# Properties predicted by machine learning for known or invented materials

compound  symmetry  system  method  heat of solution from its element [eV]
Bi  R-3m  isolated Ga impurity  ML-r2SCAN+rVV10  0.59